Values estimated by a neural network (not simulated directly):

compound; symmetry; functional; bulk modulus B0 [GPa]
CaRuRhP2; #119; ML-r2SCAN meta-GGA; 123